Bi₂Sm₇Ba₅Br₇O₉ (P4/nmm, #129), antisite bromine on the oxygen sublattice by ML-r²SCAN+rVV10 with HSE06 band edges (remark: further charges may be stable; 4f levels left out) -> E(0/+) - E_VBM 1.1 eV
MgSrP₃O₂N₅ (P2₁/c, #14), terbium at the strontium position by ML-DFT-HSE06 (remark: further charges may be stable; 4f levels left out) -> E(0/+) - E_VBM 4.5 eV
Ag₄Rb₂S₃ (C2/m, #12), fluorine at the sulfur position by ML-r²SCAN with HSE06 band edges (remark: further charges may be stable) -> E(0/+) - E_VBM 0.8 eV
PtGa8O8 (Fm-3m), F on O's site by ML-DFT-HSE06 (remark: further charges may be stable) -> E(0/+) - E_VBM 2.7 eV
AgMgPO4 (Cmcm), interstitial H by ML-r²SCAN with HSE06 band edges (remark: further charges may be stable) -> E(0/+) - E_VBM 3.1 eV
HgMgSi₂As₄ (I4̄, #82), arsenic monovacancy by ML-DFT-HSE06 (remark: further charges may be stable) -> E(0/+) - E_VBM 0.5 eV
HfNa₂Te₃ (C2/m, #12), interstitial hydrogen by ML-r²SCAN with HSE06 band edges (remark: further charges may be stable) -> E(0/+) - E_VBM 0.8 eV
ZnCd₂MgTe₄ (I4̄, #82), aluminum at the zinc position by ML-DFT-HSE06 (remark: further charges may be stable) -> E(0/+) - E_VBM 2.1 eV
MoN₂ (Fd3̄m, #227), oxygen at the nitrogen position by ML-DD-RSH-CAM (remark: further charges may be stable) -> E(0/+) - E_VBM 1.4 eV
Rh₃Pa₃Sb₄ (I4̄3d, #220), manganese at the antimony position by ML-DD-RSH-CAM (remark: further charges may be stable) -> E(0/+) - E_VBM 0.1 eV
SrSn5Te6 (C2/m), Sr on Te's site by ML-DFT-HSE06 (remark: further charges may be stable) -> E(0/+) - E_VBM 0.4 eV
SnMg₂S₄ (Pnma, #62), antisite tin on the magnesium sublattice by ML-r²SCAN with HSE06 band edges (remark: further charges may be stable) -> E(0/+) - E_VBM 1.6 eV